Compound  Space group  Functional  Remark  Result
Au2SnSe3  P321  ML-DFT-r2SCAN  -  mean κ_lat at 300 K with no phonon–isotope scattering (r2SCAN phonon BTE) 0.86 W m⁻¹ K⁻¹
InSb/In0.5Al0.125Ga0.375Sb on InSb(110)  -  ML-HSE06 + spin-orbit coupling  this method failed a lab check  valence band offset E_v(InSb) − E_v(In0.5Al0.125Ga0.375Sb) -0.04 eV
La4Sc6Te15  P2/m  ML-DFT-HSE06  -  predicted band gap 0.69 eV
film of Sn(101) (I41/amd) on CuInS2(110) (I-42d)  -  ML-r2SCAN+rVV10  this method failed a lab check  interfacial work of separation 0.73 J m⁻²
P-4m2 InGaAs2(001) [zincblende (100)] on P-43m Cu3NbS4(110)  -  ML-r2SCAN+rVV10 with HSE06 band edges  -  valence band offset E_v(InGaAs2) − E_v(Cu3NbS4) 1.21 eV
V6Ge10Pd4Ru5Rh5  P1  ML-DFT-r2SCAN  -  modulus of elasticity in shear 69 GPa
MgY3O2N2  R-3m  ML-DFT-r2SCAN  -  modulus of elasticity in shear 101 GPa
Cs4MgBi2  P21/c  ML-DFT-HSE06  -  predicted band gap 0.71 eV